Neural-network predictions for materials that may not exist (not simulated directly).

compound; space group; system; functional; remark; result
amorphous Si54Ta46 oxynitride with 11% N; -; -; ML-r2SCAN; a learned potential made the glass; formation energy -2.68 eV/atom
orthorhombic SrSnSe₂; Pmc2₁; -; ML-r2SCAN+rVV10; -; hole mass 0.36 m_e
monoclinic AlCuBO₄; Pm; -; ML-r2SCAN; -; electronic permittivity 3.83
tetragonal AlMg₃As₃; P4̄m2; -; ML-r2SCAN+rVV10; -; predicted band gap 1.11 eV
melt-quenched amorphous SiLaAlOx (Si:La:Al = 47:38:15); -; -; ML-HSE06; a learned potential made the glass; predicted gap with tail states 5.72 eV
tetragonal AlIr₂Cr(1 0 0) slab; I4/mmm; -; ML-r2SCAN+rVV10; -; work function 4.92 eV
rhombohedral Ni₅Sr₂B₄; R3̄m; -; ML-r2SCAN; -; plasma frequency 2.86 eV
monoclinic SnGe₄O₉(1 1 1̄) slab; C2; -; ML-r2SCAN+rVV10; -; ionization energy 6.76 eV
monoclinic FeLaO₂Te(0 0 1) slab; P2₁/m; -; ML-r2SCAN+rVV10; -; surface energy 0.61 J/m2
Br impurity in Co at T = 600 K; -; -; ML-r2SCAN; -; free energy of segregation to grain boundaries -1.22 eV
titanium diselenide contact to monolayer germanium monosulfide; -; -; ML-r2SCAN+rVV10 with HSE06 band edges; this method failed a lab check; electron barrier 2.06 eV
indium(001) contact to monolayer WSSe (S side down); -; -; ML-r2SCAN+rVV10 with HSE06 band edges; this method failed a lab check; electron barrier 0.36 eV
tetragonal Y₂CdGeP₄; I4̄2m; Cd_Y, at the allowed chemical potentials that minimize its formation energy; ML-r2SCAN+rVV10 with HSE06 band edges; further charges may be stable; formation energy with Fermi level in mid gap 1.06 eV
orthorhombic lithium aluminum disulfide; Pna2₁; evaluated at temperature T = 300 K; ML-r2SCAN; -; isotopically pure lattice thermal conductivity 15.1 W/(m K)
orthorhombic TcK₂O₃(1 1 0) slab; Cmcm; -; ML-r2SCAN; -; ionization energy 1.93 eV
Hf8C2O; P1; -; ML-r2SCAN; -; phonon-limited resistivity at 300 K 99 μΩ cm
Sr2GaGeN; P21/m; Li on Sr's site; ML-r2SCAN with HSE06 band edges; further charges may be stable; transition level above valence band (0/-1) 0.00 eV
tetragonal Cu₅GaGe₃As₁₅; P4̄m2; -; ML-r2SCAN; -; shear modulus 35.2 GPa
NaSrCrH6; F-43m; temperature: 300; ML-r2SCAN; -; mean lattice thermal conductivity with one isotope of each element at 300 K by the Boltzmann equation in r2SCAN 6.9 W/(m K)
monoclinic Ho₃NdS₆(0 0 1) slab; P2₁/m; from the bulk band edges; ML-HSE06; 4f levels left out; ionization energy 5.51 eV
CdSe₀.₁₂₅S₀.₈₇₅/In₀.₅Al₀.₃₇₅Ga₀.₁₂₅As₀.₈₇₅P₀.₁₂₅ interface on InP(001); -; -; ML-HSE06 + spin-orbit coupling; this method failed a lab check; hole barrier from the first layer into the second -1.06 eV
tetragonal barium fluoride bromide; P4/nmm; -; ML-r2SCAN and r2SCAN+rVV10; -; electronic permittivity 3.08
a-TiNbY (atomic ratio Ti:Nb:Y = 80:10:10); -; -; ML-r2SCAN; a learned potential made the glass; density 4.98 g/cm³
monoclinic La₄N₂S₃; C2/c; -; ML-r2SCAN; -; mean linear thermal expansion at 300 K 9.7 ppm/K
CuAu(101) on lanthanum oxyorthosilicate (100) (X1 oxyorthosilicate type); -; -; ML-r2SCAN+rVV10 with HSE06 band edges; -; electron barrier 3.19 eV
triclinic InZn₃CuS₅; P1; Zn_In, at the allowed chemical potentials that minimize its formation energy; ML-r2SCAN with HSE06 band edges; further charges may be stable; formation energy with Fermi level in mid gap -0.05 eV
melt-quenched amorphous In–Ge–Se (13 at.% In, 23 at.% Ge and 64 at.% Se); -; -; ML-r2SCAN with HSE06's shift; "a learned potential made the glass; this method failed a lab check"; predicted Tauc gap 1.52 eV
PaCu3As3Cl3O13; P21/c; -; ML-r2SCAN+rVV10; without LO-TO splitting; top optical phonon 962 cm-1
interface between yttrium dodecaboride and indium arsenide (110); -; -; ML-r2SCAN; -; interface energy 1.70 J/m²
melt-quenched amorphous B-Y-Si-O-N (cation ratio B:Y:Si = 62:34:4, N/(N+O) = 0.31); -; -; ML-r2SCAN+rVV10; a learned potential made the glass; Young's modulus 89 GPa
Ag2Sc3AsTe4; R-3m; -; ML-r2SCAN; -; plasma frequency 1.17 eV
rhombohedral SnMg₄S₅; R3m; -; ML-r2SCAN, without spin-orbit coupling, over all directions; -; mean electron mass 0.49 m_e